# Neural-network predictions for possibly hypothetical materials (not simulated directly)

Compound	Symmetry	Case	Method	Remark	Result
monolayer MoSi2N4 on HfN(100)	-	-	ML-r2SCAN+rVV10	-	unrelaxed work of adhesion 0.83 J m⁻²
fcc scandium (331) surface	-	-	ML-r2SCAN meta-GGA	-	workfunction 3.33 eV
orthorhombic Zn3PdTi4	Pmma, No. 51	-	ML-r2SCAN meta-GGA	without LO-TO splitting	maximum zone-center phonon frequency (no LO-TO splitting) 280 cm⁻¹
Hg0.5Cd0.3125Mg0.1875Se/Al0.5Ga0.5As0.5Sb0.5 on GaSb(110)	-	-	ML-HSE06 + spin-orbit coupling	this method failed a lab check	conduction band offset (Al0.5Ga0.5As0.5Sb0.5 relative to Hg0.5Cd0.3125Mg0.1875Se) 0.90 eV
tetragonal VTiAlO6 (110) surface	P4_2nm, No. 102	from the bulk band edges	ML-r2SCAN meta-GGA	-	IP 7.39 eV
hexagonal Ti6GeAs2	P-62m, No. 189	-	ML-r2SCAN meta-GGA	-	bulk modulus K 144 GPa
cubic Nb(110)/tetragonal AlGaAs2(001) [zincblende (100)]	-	-	ML-r2SCAN+rVV10	this method failed a lab check	work of separation W_sep 2.42 J m⁻²
orthorhombic Y4OSe3	Cmmm, No. 65	-	ML-r2SCAN+rVV10	-	bulk modulus K 91 GPa
MgS0.8125Se0.1875/In0.0625Al0.4375Ga0.5As on In0.25Ga0.75As(001)	-	-	ML-HSE06 + spin-orbit coupling	this method failed a lab check	conduction band offset (In0.0625Al0.4375Ga0.5As relative to MgS0.8125Se0.1875) -0.23 eV
Zn0.8125Cd0.1875S0.125Te0.875/ZnTe on GaSb(001)	-	-	ML-HSE06 + spin-orbit coupling	this method failed a lab check	valence band offset (Zn0.8125Cd0.1875S0.125Te0.875 relative to ZnTe) -0.07 eV
CeRh2Si2	I4/mmm	-	ML-r2SCAN meta-GGA	-	shear modulus 91 GPa
orthorhombic Co5Si2Ag4Rh5	Pbam, No. 55	-	ML-r2SCAN, from the Fermi surface	-	direction-averaged plasma frequency 3.73 eV
amorphous Hf0.57B0.37Mg0.06Ox	-	-	ML-r2SCAN+rVV10	a learned potential made the glass	E-modulus 116 GPa
VB2/AlSb(110) interface	-	-	ML-r2SCAN meta-GGA	-	specific interface energy γi 1.43 J m⁻²
hexagonal MoSe2(0001) with an orthorhombic Mg2SiO4(101) overlayer	-	-	ML-r2SCAN+rVV10 with HSE06 band edges	-	valence band offset (Mg2SiO4 relative to MoSe2) -1.06 eV
orthorhombic Sr3CP (011) surface	Cmcm, No. 63	-	ML-r2SCAN meta-GGA	-	surface energy 0.52 J m⁻²